Estimated by a model fitted to DFT

{"compound": "Ta2Ni(110) (I4/mcm)/Rb2Se(111) (Fm-3m) interface", "method": "surrogate r2SCAN+rVV10", "remark": "this method failed a lab check: work of separation", "interfacial work of separation [J m-2]": 0.9}
{"compound": "BaWO4(001) (I41/a)/MgAl2Se4(0001) (R-3m) interface", "method": "surrogate r2SCAN+rVV10", "interfacial work of separation [J m-2]": 0.25}